To the reader: each result here is what a machine-learned model estimates the named functional would give, not a calculation or measurement. Some random noise has been added.

In this work, the relaxed separation work (lower of the values for leaving the impurity on the film or on the substrate) for the interface between TiN(001) and V2C(110) (ζ-Fe2N structure) containing N at a dose of 7.3e14 cm^-2 (remark: not checked against measurements) at the ML-r2SCAN level is 1.2 J/m2.
The ML-r2SCAN+rVV10 result for the interfacial work of separation of a film of Sn(100) on HfN(001) (rock salt structure) with 6.2 atoms of Cl per square nanometre at the interface (remark: this method has passed no lab check, and failed one on pairs that react) is 0.4 J/m2.
Property: work of separation; system: Rh(001) bonded to scheelite-type BaWO4(001) with 0.44 ML of Mn in between (remark: this method failed a lab check: a work of adhesion's change between two substrates); ML-r2SCAN+rVV10 value: 1.55 J/m2.
For the work of separation after relaxation of Cu(111) on HfSiO4(100) (zircon structure) with 2.6e14 atoms/cm² of Mn between them (remark: not checked against measurements), ML-r2SCAN yields 0.9 J/m2.
The ML-r2SCAN+rVV10 relaxed separation energy per unit area for Nb(110) bonded to HfN(110) (rock salt structure) with 11.0 atoms/nm² of Zr in between (remark: this method has passed no lab check, and failed one on pairs that react) is 3.3 J/m2.
The ML-r2SCAN prediction for the relaxed interfacial work of separation of Al(111) deposited over Cl at an areal density of 6.7 nm^-2 on Hf-ended HfB2(0001) (aluminium diboride structure) (remark: not checked against measurements) is 0.4 J/m2.
If you need the relaxed separation work for Ba(110) on rock salt-type VC(110) with 4.6e14 atoms/cm² of Cl trapped beneath the film (remark: this method has passed no lab check, and failed one on pairs that react), ML-r2SCAN+rVV10 gives 2.4 J/m2.
Checked the ML-r2SCAN+rVV10 work of adhesion (energy per area to part the interface into relaxed surfaces, leaving the impurity where the energy is lower) for Fe(110)/NiGe(210) (MnP structure) with 4.0 atoms/nm² of N between film and substrate (remark: this method has passed no lab check, and failed one on pairs that react) and got 2.6 J/m².
ML-r2SCAN puts the relaxed separation work (lower of the values for leaving the impurity on the film or on the substrate) for the Pt(111)/rock salt-type MgO(110) boundary decorated with Mn at a dose of 1.0e15 cm^-2 (remark: not checked against measurements) at 2.5 J/m2.
The short answer is that the ML-r2SCAN relaxed work of separation (cost per unit area of detaching the film, with the impurity on the more favourable face) for the Rh(111)/wurtzite-type ZnO(10-10) boundary decorated with O at an areal density of 7.0 nm^-2 (remark: not checked against measurements) is 0.5 J/m².
With ML-r2SCAN+rVV10, the work of separation (relaxed, with the impurity staying on whichever surface gives the lower energy) for the Rh(001)/In2O3(110) (bixbyite structure) boundary decorated with 9.6 atoms/nm² of Cl (remark: this method failed a lab check: a work of adhesion's change between two substrates) is 0.6 J/m2.
For the CuPd(110)/ZnGa2O4(001) (spinel structure) boundary decorated with B at a dose of 5.8e14 cm^-2 (remark: this method failed a lab check: a work of adhesion's change between two substrates), ML-r2SCAN+rVV10 gives the relaxed work of separation (impurity left on the energetically preferred surface) as 2.4 J/m2.
If ML-r2SCAN is used for the Sb(0001)-on-Ta2C(01-11) (anti-CdI2 structure) interface carrying 11.5 atoms/nm² of Zr (remark: not checked against measurements), the resulting impurity-modified work of separation is 2.5 J/m².
In ML-r2SCAN+rVV10, the work of adhesion (energy per area to part the interface into relaxed surfaces, leaving the impurity where the energy is lower) associated with Co(0001) on ZrSiO4(100) (zircon structure) with 12.6 atoms of B per square nanometre between them (remark: this method failed a lab check: a work of adhesion's change between two substrates) is 1.23 J/m2.
With exchange and correlation described by ML-r2SCAN, the work of separation (relaxed, with the impurity staying on whichever surface gives the lower energy) for Rh(111) bonded to CaCO3(10-14) (calcite structure) with 1.1e15 Mg atoms per square centimetre in between (remark: not checked against measurements) is about 0.24 J/m².
The entry for Pd(111) in contact with BeAl2O4(100) (olivine structure) across an interface containing an amount of C equivalent to 0.55 ML (remark: this method failed a lab check: a work of adhesion's change between two substrates) records the ML-r2SCAN+rVV10 relaxed film-substrate work of separation as 0.94 J/m2.
In the case of a film of Co(0001) on TiO2-ended cubic perovskite-type SrTiO3(001) with 10.5 atoms/nm² of H at the interface (remark: this method failed a lab check: a work of adhesion's change between two substrates), the work of separation from ML-r2SCAN+rVV10 is about 0.5 J/m2.
